* TaV2W2 (R-3m): ML-r²SCAN Drude plasma frequency 5.36 eV